# Output of a DFT surrogate for known or invented materials (not first-principles results)

ML-r²SCAN run on Sr2GaGeN (P2_1/m, No. 11), at 300 K finished: κ_lat without phonon-isotope scattering = 3.8 W/(m·K)
ML-r²SCAN run on Nd7LuO12 (I2_12_12_1, No. 24), at 300 K finished: κ_lat without phonon-isotope scattering = 7.8 W/(m·K)
ML-r²SCAN+U run on Ba3NiTa2O9 (P-3m1, No. 164), at 300 K finished: κ_lat without phonon-isotope scattering = 6.1 W/(m·K)
ML-r²SCAN+rVV10 run on SbSe2Br (C2/m, No. 12), at 300 K finished: κ_lat without phonon-isotope scattering = 1.73 W/(m·K)
ML-r²SCAN run on GdTaO4 (P2_1/c, No. 14), temperature: 300 finished: r2SCAN-BTE orientationally averaged lattice thermal conductivity at 300 K in the isotopically pure limit = 3.09 W/(m·K)
ML-r²SCAN run on Sm3O4Br (Cmcm, No. 63), at 300 K finished: κ_lat without phonon-isotope scattering = 4.7 W/(m·K)
ML-r²SCAN+U run on SrW2O2(P2O7)2 (P21/c), at 300 K finished: κ_lat without phonon-isotope scattering = 1.35 W/(m·K)
ML-r²SCAN run on Li4ZrBe3Zn3Te10 (I-42m) finished: r2SCAN-BTE orientationally averaged lattice thermal conductivity at 300 K in the isotopically pure limit = 5.8 W/(m·K)